* SrCaIn4O8 in R3m, at 300 K: ML-r2SCAN heat capacity weighted anharmonic linewidth percent of frequency 2.2
* Zn17Si7Sn7Sb2P32 in Pm, at 300 K: ML-r2SCAN heat capacity weighted anharmonic linewidth percent of frequency 0.8
* Zn2ScVO6 in P21/c, at 300 K: ML-r2SCAN heat capacity weighted anharmonic linewidth percent of frequency 6.6
* zinc hexafluoroarsenate in P-1, no. 2, at 300 K: ML-r2SCAN+rVV10 heat capacity weighted anharmonic linewidth percent of frequency 3.4
* GaYBr₂O₂ in R-3, no. 148, at 300 K: ML-r2SCAN+rVV10 heat capacity weighted anharmonic linewidth percent of frequency 1.9
* BiNaK₂F₆ in Fm-3m, no. 225, at 300 K: ML-r2SCAN heat capacity weighted anharmonic linewidth percent of frequency 7.9
* SnIn₄ZnN₆ in R-3c, no. 167, at 300 K: ML-r2SCAN+rVV10 heat capacity weighted anharmonic linewidth percent of frequency 3.0
* Na4Ta3NbO12 in R3, at 300 K: ML-r2SCAN heat capacity weighted anharmonic linewidth percent of frequency 3.3
* CrErS₃ in Pnma, no. 62, at 300 K: ML-r2SCAN heat capacity weighted anharmonic linewidth percent of frequency 1.8
* KScSiO4 in P31c, at 300 K: ML-r2SCAN heat capacity weighted anharmonic linewidth percent of frequency 5.2
* Pb₃TeSe₂ in P-3m1, no. 164, at 300 K: ML-r2SCAN+rVV10 heat capacity weighted anharmonic linewidth percent of frequency 6.2
* Ba₃SbBO₃ in P6₃/mmc, no. 194, at 300 K: ML-r2SCAN+rVV10 heat capacity weighted anharmonic linewidth percent of frequency 2.7
* As2CaS4 in Pnma, at 300 K: ML-r2SCAN heat capacity weighted anharmonic linewidth percent of frequency 4.1
* RuZn₂Ti₂Rb₇O₁₁ in P2₁, no. 4, at 300 K: ML-r2SCAN heat capacity weighted anharmonic linewidth percent of frequency 5.0
* Sr₂BN₂I in R-3m, no. 166, at 300 K: ML-r2SCAN heat capacity weighted anharmonic linewidth percent of frequency 1.6
* FeNa₃N₂ in Ibam, no. 72, at 300 K: ML-r2SCAN heat capacity weighted anharmonic linewidth percent of frequency 2.4
* HfCl4 in P2/c, at 300 K: ML-r2SCAN+rVV10 heat capacity weighted anharmonic linewidth percent of frequency 3.6
* CoZnSrF₆ in P-31c, no. 163, at 300 K: ML-r2SCAN+rVV10 heat capacity weighted anharmonic linewidth percent of frequency 3.5
* CsBeCrS3 in Cmcm, at 300 K: ML-r2SCAN heat capacity weighted anharmonic linewidth percent of frequency 1.2
* UInBa₂O₆ in I4/m, no. 87, at 300 K: ML-r2SCAN heat capacity weighted anharmonic linewidth percent of frequency 4.2
* GOS in P-3m1, no. 164, at 300 K: ML-r2SCAN heat capacity weighted anharmonic linewidth percent of frequency 1.2
* MgMn2CdCo2O8 in Imma, at 300 K: ML-r2SCAN+U heat capacity weighted anharmonic linewidth percent of frequency 1.3
* Sr4SiPtSe2S3 in Pca21, at 300 K: ML-r2SCAN heat capacity weighted anharmonic linewidth percent of frequency 1.9
* TeSeO4 in Cc, at 300 K: ML-r2SCAN heat capacity weighted anharmonic linewidth percent of frequency 4.5